Output of a DFT surrogate:

interface between Ni (111) and ReB2 (10−10) (rhenium diboride structure) by ML-r2SCAN+rVV10 (remark: this method failed a lab check) -> work of separation 4.88 J/m²
AuSrRh [P21/m] by ML-r2SCAN+rVV10 -> plasma frequency 2.83 eV
amorphous S76Mg24 oxide by ML-DFT (r2SCAN) (remark: a learned potential made the glass) -> predicted gap with tail states 4.26 eV
Ca2AlInSb2As3 [P-4m2] by ML-HSEsol -> predicted band gap 0.00 eV
Er2Zn17 [R-3m], neutral Er vacancy, under erbium-rich conditions by ML-DFT (r2SCAN) -> formation energy 3.48 eV
Mn5Rh6Ge [Immm] by ML-DFT (r2SCAN) -> plasma frequency 3.11 eV
glassy ScHfOxNy (Sc:Hf = 54:46, O:N = 89:11) by ML-r2SCAN+rVV10 (remark: a learned potential made the glass) -> density 6.78 g/cm³
Ti2N in contact with F-terminated diamond (110) by ML-r2SCAN with HSE06 band edges (remark: this method failed a lab check) -> electron barrier 1.20 eV
interface between Cu (001) and LaScO3 (100) (orthorhombic perovskite structure) by ML-r2SCAN+rVV10 (remark: this method failed a lab check) -> work of separation 1.28 J/m²
NaAgRa4Ga2O8 [P-3m1] by ML-hybrid DFT (HSE06) -> predicted band gap 3.60 eV
ITaO4 [I41md] by ML-DFT (r2SCAN) -> static dielectric constant 36.4
SnSeS [P21/c], substitutional Sc on the S site, in the growth regime where the defect forms most readily by ML-r2SCAN+rVV10 with HSE06 band edges (remark: further charges may be stable) -> formation energy with Fermi level in mid gap 2.31 eV